Machine-learning estimates, not calculations

Q: What does ML-estimated hybrid DFT (HSE06) give for Na_Ga–V_O in beta-Ga2O3 in C2/m, No. 12?
A: The pairing energy (energy released on pairing) for E_F at the CBM is 0.73 eV.

Task: estimate the ML-estimated hybrid DFT (HSE06) result for In_Sc–Zr_Sc in cubic Sc2O3.
Answer: pairing energy (energy released on pairing) for neutral defects 0.13 eV

Q: What does ML-predicted hybrid DFT (HSE06) give for Be_C–Bi_C in 3C-SiC (remark: shallow levels aren't counted)?
A: The (2+/+) level relative to the valence band maximum is 0.2 eV.

Task: estimate the estimated hybrid DFT (HSE06) result for Sc_Hf–Li_i in ferroelectric orthorhombic HfO2 (remark: shallow levels aren't counted).
Answer: (0/2-) level relative to the valence band maximum 5.71 eV

Q: What does ML-hybrid DFT (HSE06) give for Te on Si's site next to interstitial Co in diamond cubic Si in Fd-3m?
A: The pairing energy (energy released on pairing) for neutral defects is 0.45 eV.

Task: estimate the surrogate hybrid DFT (HSE06) result for Ca on Zn's site next to interstitial Fe in InGaZnO4 in P2/m (an ordered alloy).
Answer: pairing energy (energy released on pairing) for neutral defects 0.13 eV

Task: estimate the estimated hybrid DFT (HSE06) result for Ge_Al–C_i in Al1 N1.
Answer: pairing energy (energy released on pairing) for Ge_Al^{+} + C_i^{-} → (Ge_Al-C_i)^{0} 1.03 eV

Q: What does ML-estimated hybrid DFT (HSE06) give for In_Zr–Sn_Zr in zircon (ZrSiO4)?
A: The pairing energy (energy released on pairing) for In_Zr^{-} + Sn_Zr^{2-} → (In_Zr-Sn_Zr)^{3-} is -0.46 eV.

Task: estimate the ML-estimated hybrid DFT (HSE06) result for N_O–Y_Hf in Hf1 O4 Zr1 in Pc, No. 7 (ordered alloy) (remark: shallow levels aren't counted).
Answer: (+/0) level relative to the valence band maximum 1.98 eV

Task: estimate the surrogate hybrid DFT (HSE06) result for Mn_Ga–Cr_i in Ga1 N1 (remark: shallow levels aren't counted).
Answer: (+/0) level relative to the valence band maximum 2.08 eV

Q: What does surrogate hybrid DFT (HSE06) give for fluorine interstitial migration in Cd1 Te1 (q=+1)?
A: The migration barrier is 1.15 eV.

Q: What does surrogate hybrid DFT (HSE06) give for N on O's site next to Y on Sn's site in alpha-SnO in P4/nmm?
A: The pairing energy (energy released on pairing) for neutral defects is 0.94 eV.

Q: What does surrogate hybrid DFT (HSE06) give for As_O–Ge_Si in low quartz (SiO2) (remark: shallow levels aren't counted)?
A: The (3+/2+) level's depth below the conduction band minimum is 7.09 eV.

Q: What does ML-DFT (r2SCAN) give for lutetium interstitial migration in hexagonal BN in P63/mmc, No. 194 (q=+3)?
A: The migration barrier is 0.83 eV.

Q: What does estimated hybrid DFT (HSE06) give for interstitial Cl next to interstitial H in zinc-blende InP in F-43m (remark: shallow levels aren't counted)?
A: The (2+/0) level relative to the valence band maximum is 0.4 eV.

Q: What does ML-hybrid DFT (HSE06) give for Be on La's site next to Cd on La's site in hexagonal La2O3 in P-3m1 (remark: shallow levels aren't counted)?
A: The (2-/4-) level relative to the valence band maximum is 5.03 eV.

Task: estimate the ML-estimated hybrid DFT (HSE06) result for C_O–O_Zn in O1 Zn1.
Answer: pairing energy (energy released on pairing) for C_O^{-} + O_Zn^{0} → (C_O-O_Zn)^{-} 2.56 eV

Task: estimate the ML-predicted hybrid DFT (HSE06) result for Mg_Mo–W_Mo in molybdenite (MoS2) in P63/mmc, No. 194 (remark: shallow levels aren't counted).
Answer: (-/2-) level relative to the valence band maximum 0.6 eV

Task: estimate the ML-predicted hybrid DFT (HSE06) result for C_Si–Ca_Si in β-Si3N4.
Answer: pairing energy (energy released on pairing) for E_F at midgap 1.1 eV

Q: What does ML-predicted DFT (r2SCAN) give for niobium interstitial migration in wurtzite BeO in P63mc, No. 186 (q=+3)?
A: The migration barrier is 1.95 eV.

Q: What does estimated hybrid DFT (HSE06) give for Al_Zr–B_Zr in monoclinic ZrO2?
A: The pairing energy (energy released on pairing) for E_F at the CBM is 0.14 eV.

Q: What does ML-hybrid DFT (HSE06) give for palladium interstitial migration in fluorite-type CaF2 in Fm-3m, No. 225 (q=+1)?
A: The migration barrier is 1.57 eV.

Q: What does surrogate hybrid DFT (HSE06) give for Al_Ge–Li_Ge in rutile GeO2 in P42/mnm, No. 136?
A: The pairing energy (energy released on pairing) for Al_Ge^{-} + Li_Ge^{-} → (Al_Ge-Li_Ge)^{2-} is -0.04 eV.

Q: What does ML-predicted hybrid DFT (HSE06) give for Y_Al–Li_i in corundum (Al2O3)?
A: The pairing energy (energy released on pairing) for neutral defects is 0.52 eV.